| formula | functional | remark | formation energy [eV/atom] |
|---|---|---|---|
| Se-Te-Ge-Sb glass (39 at.% Te, 7 at.% Ge and 7 at.% Sb, balance Se) | ML-r2SCAN+D3 | a learned potential made the glass | 0.0 |
| Ge-Te-Si-S glass (27 at.% Te, 25 at.% Si and 19 at.% S, balance Ge) | ML-r2SCAN+D3 | a learned potential made the glass | 0.0 |
| Si20.3Al13.6Y5.1O45.8N15.3 glass | ML-r²SCAN | a learned potential made the glass | -2.6 |
| S-As-Se-Ga glass (20 at.% As, 10 at.% Se and 8 at.% Ga, balance S) | ML-r2SCAN+D3 | a learned potential made the glass | -0.1 |
| Si-Sr-Ta-La-O glass (cation ratio Si:Sr:Ta:La = 64:21:8:7) | ML-r²SCAN | a learned potential made the glass | -3.1 |
| amorphous Sb94Sr6 oxynitride with 12% N | ML-r²SCAN | a learned potential made the glass | -1.6 |
| Te-Ge-S-Si glass (24 at.% Ge, 19 at.% S and 18 at.% Si, balance Te) | ML-r2SCAN+D3 | a learned potential made the glass | -0.1 |
| amorphous Al48Y27Si14Ti11 oxide | ML-r²SCAN | a learned potential made the glass | -3.3 |
| amorphous Sc45Sb27Y21Ti7 oxynitride with 31% N | ML-r²SCAN | a learned potential made the glass | -2.4 |
| amorphous Ge17As9Si55Se19 | ML-r2SCAN+D3 | a learned potential made the glass | -0.2 |
| amorphous Si20Ga15Se43Te22 | ML-r2SCAN+D3 | a learned potential made the glass | -0.3 |
| Al-Si-Ti-O glass (cation ratio Al:Si:Ti = 72:23:5) | ML-r²SCAN | a learned potential made the glass | -3.1 |